Approximate values: calculated results with some random noise added.

According to approximate dielectric-dependent hybrid+SOC, the band offset CBM(Ba0.5Pb0.5Hf0.25Ti0.75O3) − CBM(Na0.5Ag0.5TaO3) for the junction between Ag0.5Na0.5TaO3 and Ba0.5Pb0.5Hf0.25Ti0.75O3 (substrate: Ba0.5Pb0.5Hf0.25Ti0.75O3(001)) (remark: this method failed a lab check: barrier for electrons) equals -0.59 eV.
Within the approximate r²SCAN approximation, the (2-/0) transition level above the valence band for a pair made of a substitutional Ti impurity at the Hf site and a H interstitial defect (Ti_Hf–H_i) in HfZrO4 (Pc, ordered alloy phase) takes the value 2.97 eV.
Note on a pair made of a substitutional Hf impurity at the Al site and a substitutional Hf impurity at the Al site (HfAl–HfAl) in rhombohedral LaAlO3 (R-3c): metastable (+/2+) double donor level above the valence band with approximate HSE06 is 4.89 eV.
With exchange and correlation described by approximate HSE06, the binding energy (neutral defects, > 0 is attractive) for a pair made of a substitutional Mg impurity at the Zn site and a Li interstitial defect (Mg_Zn–Li_i) in wurtzite ZnO is 0.2 eV.
The approximate r²SCAN result for the binding energy ((C_O–N_O) (q = +5) formed from C_O (q = +6) + N_O (q = -1), > 0 is attractive) of a pair made of a substitutional C impurity at the O site and a substitutional N impurity at the O site (CO–NO) in m-ZrO2 (remark: C_O(+6) may not be converged; a level of C_O–N_O may be missing) is 3.5 eV.
